Estimates, from a fitted model

For each compound: ML-estimated work function [electron-volts]; ML-estimated compression modulus [GPa]
CeSi5.274Co0.586 = 4.14, 110
BiAsTeSe2 = 5.23, 45
Bi1.38Sb0.62Te1.85Se1.15 = 5.06, 43
Sn2Ag2Eu3Te8 = 4.55, 32
Tm0.7Y0.3 = 3.06, 44
Os0.95Ni0.05 = 5.23, 400
AuTi2 = 4.08, 140
SnSb2Se6 = 5.29, 31
Ga2MgSi2 = 4.22, 65
BaO6 = 4.87, 24
CrAsSe4 = 4.97, 29
MnLiK2F6 = 4.71, 49
S3W = 5.24, 28
Fe6Sr = 3.14, 90
Ho2W = 3.18, 74
In4Zn4Ce6S19 = 4.43, 67
Al0.05Cd0.66Sb0.34Te0.95 = 5.14, 30
Sc3O4 = 3.44, 200
AgF3O4 = 7.12, 15
Sr2.25La0.75Mn2O7 = 4.38, 130
Ni0.17Rh0.83 = 5.19, 250
F = 6.54, 4.0
Rh2Si = 4.68, 230
La0.79Sr0.21B6 = 2.53, 170